| Crystal | Space group | Case | Functional | Remark | (0/+) CTL above the VBM [eV] |
|---|---|---|---|---|---|
| Sc2O3 | Ia-3 | interstitial Li | ML-r2SCAN with HSE06 band edges | further charges may be stable | 5.10 |
| KZnInF6 | P-31c | F vacancy | ML-r2SCAN with HSE06 band edges | further charges may be stable | 4.93 |
| M-LiO8Ta3 | - | Cl_O center | ML-r2SCAN with HSE06 band edges | further charges may be stable | 4.57 |
| CaP2SrZn | Cmc21 | Y_Sr center | ML-HSE06 | further charges may be stable | 1.04 |
| As2Ba2Zn | Ibam | Se_As center | ML-r2SCAN+rVV10 with HSE06 band edges | further charges may be stable | 1.13 |
| ordered Al0.5Ga0.5BiO3 | P63/mmc | Vac_O center | ML-HSE06 | further charges may be stable | 2.54 |
| actinium(III) oxide | Cmcm | Cl_O center | ML-HSE06 | further charges may be stable | 4.51 |
| CuRbTe2 | P21/c | H_i center | ML-r2SCAN+rVV10 with HSE06 band edges | further charges may be stable | 0.35 |